Provenance: each value below was estimated by a machine-learned model emulating the named method, and none was calculated or measured. Some random noise has been added.

The entry for one Hf atom in an interstitial position at the plane of contact between amorphous Si0.9Ge0.1O2 and Si (100) (remark: an idealized interface; a learned potential made the glass) records the ML-predicted r²SCAN segregation energy (best interface site versus semiconductor bulk, negative values favour pile-up) as about -1.9 eV.
Our ML-predicted r²SCAN estimate of the segregation energy (best interface site versus semiconductor bulk, negative values favour pile-up) for the Ni interstitial at the interface between ScGa2 and Si (100) (remark: an idealized interface) is about -1.7 eV.
System: Zn at a site normally held by Si placed at the amorphous SiO1.22N0.52-on-Si (100) interface (remark: an idealized interface; a learned potential made the glass); functional: ML-predicted r²SCAN; bulk-to-interface segregation energy: about -0.19 eV.
ML-predicted r²SCAN | substitutional As located at the Si (110)/Cu (fcc) boundary (remark: an idealized interface) | segregation energy (negative when the best interface site is more stable than a site inside the semiconductor) | -0.2 eV
For one Au atom in an interstitial position at the Si (111) face beneath a layer of HfRh (relaxed from COD 1522742) (remark: an idealized interface), the ML-predicted r²SCAN interface segregation energy is about -1.9 eV.
The table lists the ML-predicted r²SCAN interfacial segregation energy for As substituting for Ge located at the Ge (100)/Rh boundary (remark: an idealized interface) as about -1.00 eV.
System: an extra Pd atom between lattice sites at an interface site in the Lu5Si3/Ge (100) stack (remark: an idealized interface); functional: ML-predicted r²SCAN; interface segregation energy (lowest-energy interface site minus semiconductor bulk site): -2.2 eV.
The ML-predicted r²SCAN value of the best-site segregation energy for the Ru/SiGe (100) interface with the Co interstitial (remark: an idealized interface) is -2.8 eV.
For the Ru_i defect at the interface of amorphous Zn0.7Zr0.3O1.3 on Si (100) (remark: an idealized interface; a learned potential made the glass), the ML-predicted r²SCAN segregation energy (energy change on moving the dopant from inside the semiconductor to its most stable interface site) is -0.7 eV.
According to ML-predicted r²SCAN, the interface segregation energy (lowest-energy interface site minus semiconductor bulk site) for Sb on a host lattice site at the interface between Pd5B2 (relaxed from COD 1525620) and Si (100) (remark: an idealized interface) equals -1.3 eV.
With the ML-predicted r²SCAN functional, the segregation energy (energy change on moving the dopant from inside the semiconductor to its most stable interface site) for the Os (hcp)/Si (110) interface with the Au interstitial (remark: an idealized interface) works out to -2.1 eV.
